{"formula": "TaS2 (0001)/NaH (100) interface", "xc": "ML-r2SCAN+rVV10", "remark": "this method failed a lab check", "work of separation W_sep [J m-2]": 0.39}
{"formula": "P-3m1 MgI2(0001) on Cmcm BaPdS2(010), fit 2", "xc": "ML-r2SCAN+rVV10", "remark": "this method failed a lab check", "work of separation W_sep [J m-2]": 0.25}
{"formula": "Fe3Si (110)/InF3 (01-12) interface", "xc": "ML-r2SCAN+rVV10", "remark": "this method failed a lab check", "work of separation W_sep [J m-2]": 1.16}
{"formula": "I-42m Zr3GeO8(001) on R-3 In6WO12(11-20)", "xc": "ML-r2SCAN+rVV10", "remark": "this method failed a lab check", "work of separation W_sep [J m-2]": 1.31}
{"formula": "ZrTe2 (0001)/RuAl2 (111) interface, lattice match 2", "xc": "ML-r2SCAN+rVV10", "remark": "this method failed a lab check", "work of separation W_sep [J m-2]": 0.92}
{"formula": "ZnGa2Te4 (100)/PbF4 (001) interface", "xc": "ML-r2SCAN+rVV10", "remark": "this method failed a lab check", "work of separation W_sep [J m-2]": 1.11}
{"formula": "ZrSe3 (001)/HfS2 (0001) interface", "xc": "ML-r2SCAN+rVV10", "remark": "this method failed a lab check", "work of separation W_sep [J m-2]": 0.28}
{"formula": "cubic ZnS (100)/K3Sb (10-11) interface", "xc": "ML-r2SCAN+rVV10", "remark": "this method failed a lab check", "work of separation W_sep [J m-2]": 0.93}